# Predictions of a model fitted to DFT

ML-r²SCAN predicts that non-crystalline Co53Y22Si13Ta12 (remark: a learned potential made the glass; the modulus is about 15% above a fully relaxed glass's) has a Young's modulus of elasticity of 103 GPa. ML-r²SCAN+rVV10 with HSE06 band edges predicts that Ca3WO6 (10-1)/cubic LaAlO3 (110) has a valence band discontinuity ΔE_v (positive if higher in Ca3WO6) of -0.4 eV. ML-r²SCAN+D3 predicts that S34Se30As27Si9 glass (remark: a learned potential made the glass) has a formation energy per atom of -0.2 eV atom⁻¹. ML-r²SCAN+rVV10 gives Pbca ZnAs(010) on R-3c Al2O3(0001) (remark: this method failed a lab check) a work per unit area to separate the interface into two free surfaces of 0.9 J m-2. an ML model of a dielectric-dependent hybrid+SOC gives La0.5Bi0.5Al0.5Sc0.5O3/KTaO3 grown on BaTiO3(001) (remark: this method failed a lab check) a valence band discontinuity ΔE_v (positive if higher in La0.5Bi0.5Al0.5Sc0.5O3) of 0.8 eV. ML-r²SCAN gives the (001) surface of Ag7Zn3Al2 (space group P-1) a surface energy γ of 0.9 J m-2. ML-r²SCAN+rVV10 gives Mo2Bi5K11CsO17 (space group P212121) an estimated band gap E_g of 0.6 eV. ML-r²SCAN+rVV10 gives Y5GeSe5 (space group C2/m) an E_form of -2.0 eV atom⁻¹. ML-r²SCAN gives Ca-doped Ta at 400 K a grain boundary segregation free energy of -1.2 eV. ML-r²SCAN gives a (11-20) slab of Co9Sc2La (space group R-3m) a surface energy γ of 1.8 J m-2. ML-r²SCAN gives the (11-22) surface of Pt3InAs (space group P-6m2) a surface energy γ of 1.0 J m-2. ML-r²SCAN gives amorphous Ga92Mg5Al3 oxynitride with 31% N (remark: a learned potential made the glass) a formation energy per atom of -1.8 eV atom⁻¹. an ML model of a dielectric-dependent hybrid+SOC predicts that BaTi0.5Ge0.5O3/SrTiO3 on KTaO3(001) (remark: this method failed a lab check) has a valence band discontinuity ΔE_v (positive if higher in BaTi0.5Ge0.5O3) of -0.1 eV. ML-RPBE gives the (001) surface of CaNb7O9 (space group P4/mmm) an adsorption energy of CO calculated with the RPBE functional of -0.9 eV. ML-HSE06+SOC predicts that SiGe (62.5% Ge)/SiGe (25% Ge) grown on Ge(110) (remark: this method failed a lab check) has a conduction band discontinuity ΔE_c (positive if higher in Si0.75Ge0.25) of -0.2 eV. ML-DD-RSH-CAM gives O-site N in PtMgSr3O6 (space group R-3c) (remark: further charges may be stable) an ε(0/+1) − E_v of 1.8 eV. ML-r²SCAN gives NiRhAs (space group P4mm) an intraband plasma frequency of 3.2 eV. ML-r²SCAN gives CoAl on a β-Ga2O3 (100) substrate a γ_int of -1.6 J m-2. ML-r²SCAN+rVV10 with HSE06 band edges gives monoclinic Al2O3 (100)/Y6WO12 (01-12) a valence band discontinuity ΔE_v (positive if higher in Al2O3) of -0.6 eV. ML-r²SCAN+rVV10 predicts that Ca10(AsO4)6(O2) (space group Pc) has an average electron effective mass of 10 m_e. ML-r²SCAN+rVV10 with HSE06 band edges gives a Sn antisite on the Te site in SnTeS3 (space group P21/c) (at the allowed chemical potentials that minimize its formation energy) (remark: further charges may be stable) a ΔH_f (E_F = E_VBM + E_g/2) of 0.7 eV. ML-r²SCAN predicts that Sr3Ta2Co3S3O8 (space group C2) (at 300 K) has a phonon thermal conductivity of the isotopically pure crystal of 2.1 W/mK. ML-r²SCAN predicts that largely disordered La3Ru on amorphous Al2O3 (remark: a learned potential made the glass) has an unrelaxed W_sep of 3.6 J m-2. ML-r²SCAN with HSE06 band edges predicts that the O self-interstitial in Cr2O3 (space group C2/m) (at the allowed chemical potentials that minimize its formation energy) (remark: further charges may be stable) has a ΔH_f (E_F = E_VBM + E_g/2) of 3.4 eV.